{"compound": "AgYGe2Se6", "space_group": "R-3", "method": "ML-r²SCAN+rVV10", "incompressibility [GPa]": 30.1}
{"compound": "monoclinic Rh₂Ca₂Si₂B", "space_group": "C2/m", "method": "ML-r2SCAN meta-GGA", "incompressibility [GPa]": 90}
{"compound": "rhombohedral AgBiS₂O₈", "space_group": "R3̄", "method": "ML-r2SCAN meta-GGA", "incompressibility [GPa]": 47.4}
{"compound": "orthorhombic CdCsP", "space_group": "Cmcm", "method": "ML-r2SCAN meta-GGA", "incompressibility [GPa]": 17.7}
{"compound": "orthorhombic CuDySrSe₃", "space_group": "Pnma", "method": "ML-r²SCAN+rVV10", "incompressibility [GPa]": 55}
{"compound": "rhombohedral Mo₁₀Ca₂Sr₃O₃₅", "space_group": "R3̄", "method": "ML-r2SCAN meta-GGA", "incompressibility [GPa]": 39.3}
{"compound": "rhombohedral V₂SnBr₆", "space_group": "R3m", "method": "ML-r²SCAN+rVV10", "incompressibility [GPa]": 18.5}
{"compound": "Li3AlO4", "space_group": "P-43n", "method": "ML-r2SCAN meta-GGA", "incompressibility [GPa]": 80}